Estimated by a model fitted to DFT

* rhombohedral YOF (R$\bar{3}$m), interstitial B ($\mathrm{B_{i}}$) diffusion, q=+1: ML-estimated DFT-r2SCAN migration barrier 0.93 eV
* 4H-SiC (P6$_{3}$mc), interstitial Cr ($\mathrm{Cr_{i}}$) diffusion, q=+3: ML-DFT-r2SCAN migration barrier 3 eV
* LiTaO3 (R3c), Fe migration by the interstitial mechanism, rhombohedral, charge +1: ML-predicted DFT-r2SCAN migration barrier 1.23 eV
* tetragonal SnO (P4/nmm), migration of the $\mathrm{C_{O}}$–$\mathrm{v_{O}}$ pair, q=-2: estimated DFT-HSE06 migration barrier 2.11 eV
* Al2O3 (R-3c), Co migration by the interstitial mechanism, corundum, charge 0: surrogate DFT-r2SCAN migration barrier 1.7 eV
* ordered zinc blende In$_{0.5}$Ga$_{0.5}$As (P$\bar{4}$m2), interstitial Si ($\mathrm{Si_{i}}$) diffusion, q=-2: ML-estimated DFT-HSE06 migration barrier 0.8 eV
* monoclinic ZrO$_{2}$ (P2$_{1}$/c), migration of the $\mathrm{Zn_{Zr}}$–$\mathrm{v_{Zr}}$ pair, q=-4: ML-estimated DFT-r2SCAN migration barrier 2.73 eV
* anatase TiO$_{2}$ (I4$_{1}$/amd), interstitial Co ($\mathrm{Co_{i}}$) diffusion, q=+1: ML-estimated DFT-HSE06 migration barrier 0.83 eV
* zinc blende ZnSe (F$\bar{4}$3m), migration of the $\mathrm{As_{Zn}}$–$\mathrm{v_{Zn}}$ pair, q=+1: surrogate DFT-r2SCAN migration barrier 2.04 eV
* bulk 2H-WS$_{2}$ (P6$_{3}$/mmc), interstitial As ($\mathrm{As_{i}}$) diffusion, q=+3: surrogate DFT-r2SCAN migration barrier 1.27 eV
* zinc blende BN (F$\bar{4}$3m), migration of the $\mathrm{Na_{B}}$–$\mathrm{v_{B}}$ pair, q=-5: ML-estimated DFT-r2SCAN migration barrier 3.31 eV
* diamond-cubic C (Fd$\bar{3}$m), migration of the $\mathrm{Ti_{C}}$–$\mathrm{v_{C}}$ pair, q=+2: surrogate DFT-HSE06 migration barrier 8.66 eV
* wurtzite GaN (P6$_{3}$mc), interstitial Ni ($\mathrm{Ni_{i}}$) diffusion, q=+3: ML-predicted DFT-HSE06 migration barrier 1.59 eV
* CoSi2 (Fm-3m), Ti migration by the vacancy mechanism, fluorite-type, on Si's site, paired with a vacancy of Si: estimated DFT-r2SCAN migration barrier 1.86 eV
* bixbyite Y$_{2}$O$_{3}$ (Ia$\bar{3}$), interstitial As ($\mathrm{As_{i}}$) diffusion, q=+1: estimated DFT-r2SCAN migration barrier 1.04 eV
* zinc blende CdTe (F$\bar{4}$3m), migration of the $\mathrm{W_{Cd}}$–$\mathrm{v_{Cd}}$ pair, q=-1: ML-DFT-r2SCAN migration barrier 1.66 eV
* ZrN (Fm-3m), Pd migration by the vacancy mechanism, rock-salt, on Zr's site, paired with a vacancy of Zr: estimated DFT-r2SCAN migration barrier 3.08 eV
* wurtzite BeO (P6$_{3}$mc), interstitial Pd ($\mathrm{Pd_{i}}$) diffusion, q=+2: ML-DFT-r2SCAN migration barrier 1.34 eV
* rutile SnO$_{2}$ (P4$_{2}$/mnm), interstitial Ge ($\mathrm{Ge_{i}}$) diffusion, q=0: estimated DFT-r2SCAN migration barrier 0.68 eV
* AlAs (F-43m), P migration by the vacancy mechanism, zinc-blende, on As's site, paired with a vacancy of As, charge +1: ML-DFT-HSE06 migration barrier 2.53 eV
* SiO2 (P3221), C migration by the interstitial mechanism, α-quartz, charge -2: ML-estimated DFT-r2SCAN migration barrier 2.16 eV
* Cu2O (Pn-3m), Mo migration by the interstitial mechanism, cuprite, charge +2: estimated DFT-r2SCAN migration barrier 0.73 eV
* zinc blende ZnTe (F$\bar{4}$3m), migration of the $\mathrm{La_{Zn}}$–$\mathrm{v_{Zn}}$ pair, q=-1: estimated DFT-r2SCAN migration barrier 1.65 eV
* rutile GeO$_{2}$ (P4$_{2}$/mnm), interstitial H ($\mathrm{H_{i}}$) diffusion, q=-1: ML-DFT-r2SCAN migration barrier 0.66 eV
* zinc blende BAs (F$\bar{4}$3m), interstitial Sb ($\mathrm{Sb_{i}}$) diffusion, q=+1: ML-estimated DFT-r2SCAN migration barrier 1.59 eV
* zinc blende GaSb (F$\bar{4}$3m), migration of the $\mathrm{Ge_{Ga}}$–$\mathrm{v_{Ga}}$ pair, q=+2: ML-DFT-HSE06 migration barrier 2.02 eV
* orthorhombic YF$_{3}$ (Pnma), interstitial Sn ($\mathrm{Sn_{i}}$) diffusion, q=0: surrogate DFT-r2SCAN migration barrier 0.7 eV
* In2O3 (Ia-3), C migration by the vacancy mechanism, bixbyite, on O's site, paired with a vacancy of O, charge 0: ML-estimated DFT-HSE06 migration barrier 1.92 eV
* ordered ferroelectric Hf$_{0.5}$Zr$_{0.5}$O$_{2}$ (Pc), interstitial Ta ($\mathrm{Ta_{i}}$) diffusion, q=+2: ML-predicted DFT-r2SCAN migration barrier 2.27 eV
* wurtzite AlN (P6$_{3}$mc), migration of the $\mathrm{Te_{N}}$–$\mathrm{v_{N}}$ pair, q=0: surrogate DFT-r2SCAN migration barrier 5.2 eV
* ZrSiO4 (I41/amd), Sn migration by the interstitial mechanism, zircon-type, charge +4: ML-predicted DFT-r2SCAN migration barrier 1.29 eV
* β-Si$_{3}$N$_{4}$ (P6$_{3}$/m), interstitial Au ($\mathrm{Au_{i}}$) diffusion, q=0: ML-DFT-HSE06 migration barrier 0.24 eV